# Surrogate-model predictions for materials that may not exist

formula & space group & system & functional & remark & result \\
\hline
Ca$_{3}$Mg$_{4}$Sn$_{4}$AsPt$_{8}$ & C2/m, No. 12 & - & ML-r2SCAN & - & plasma frequency 3.74 eV \\
Co7Ir2Pd8Ru3 & R-3m & - & ML-r2SCAN & - & formation energy 0.08 eV per atom \\
Pd3Pt2Au & P4/mmm & - & ML-r2SCAN & - & bulk modulus 202 GPa \\
Ru$_{19}$La$_{5}$P$_{12}$ & P$\bar{6}$2m, No. 189 & Ru_La–La_Ru double antisite, charge: 0 & ML-r2SCAN & - & energy to exchange two nearby atoms 4.30 eV \\
BaZr0.5Sn0.5O3/KTaO3 on BaZr0.5Sn0.5O3(001) & - & - & an ML model of a dielectric-dependent hybrid+SOC & this method failed a lab check & hole barrier from the first layer into the second -0.50 eV \\
film of Ta(110) on WO$_{3}$($\bar{1}$01) & - & - & ML-r²SCAN+rVV10 with HSE06 band edges & - & electron barrier -0.14 eV \\
ZrY$_{3}$P$_{4}$ & R$\bar{3}$m, No. 166 & Zr_P–P_Zr double antisite, charge: 0 & ML-r2SCAN & - & energy to exchange two nearby atoms 6.62 eV \\
argyrodite-type TaAg$_{7}$S$_{6}$ & Pc, No. 7 & - & ML-DD-RSH-CAM & - & predicted band gap 1.98 eV \\
PtSn(10$\bar{1}$0) on top of Zn$_{2}$V$_{2}$O$_{7}$(021) & - & - & ML-r²SCAN+rVV10 & this method failed a lab check & work of separation 0.69 J/m² \\
HgTeSe$_{2}$ & P4$_{2}$/mmc, No. 131 & (102) facet & ML-r2SCAN & - & work function 4.91 eV \\
Cd10As2S7 & P-1 & - & ML-r²SCANh & - & predicted band gap 1.25 eV \\
Ta3Co8Au4N4 & Cm & - & ML-r2SCAN & - & bulk modulus 205 GPa \\
Ni$_{2}$In on ZnO(000$\bar{1}$) & - & - & ML-r²SCAN with HSE06 band edges & this method failed a lab check & electron barrier 0.18 eV \\
P$_{2}$Se$_{3}$O$_{11}$ & P2$_{1}$/c, No. 14 & (100) facet & ML-r2SCAN & - & ionization energy 8.53 eV \\
CsGa4Cu3Cl16 & R3 & - & ML-r2SCAN & - & predicted band gap 2.34 eV \\
AlPd & Pnma, No. 62 & - & ML-r2SCAN & - & phonon-limited resistivity at 300 K 7.9 μΩ cm \\
Al$_{0.58}$Ba$_{0.42}$O$_{0.938}$N$_{0.235}$ glass & - & - & ML-r²SCAN with HSE06's shift & a learned potential made the glass; this method failed a lab check & predicted Tauc gap 3.78 eV \\
Be4SiP4 & P-42m & Si migration by the vacancy mechanism, charge: 2, path: the easiest & ML-r²SCAN on a learned potential's paths & - & migration barrier 1.76 eV \\
Nb$_{2}$SeIr$_{2}$In & C2/m, No. 12 & - & ML-r2SCAN & - & bulk modulus 117 GPa \\
junction between InAlAs (6.25% In) and AlSb on GaSb(110) & - & - & ML-HSE06+SOC & this method failed a lab check & electron barrier from the first layer into the second 0.67 eV \\
LaYCuHg & P2/m & - & ML-r2SCAN & - & plasma frequency 3.67 eV \\
VRh$_{3}$ on AlN(0001) & - & - & ML-r²SCAN with HSE06 band edges & this method failed a lab check & electron barrier 3.31 eV \\
film of CuZn(110) on Sr-terminated SrMoO$_{3}$(001) & - & - & ML-r²SCAN+rVV10 & this method failed a lab check & work of separation 1.20 J/m² \\
Zr$_{2}$CeN$_{4}$ & Cmcm, No. 63 & (041) facet & ML-r2SCAN & - & ionization energy 4.42 eV \\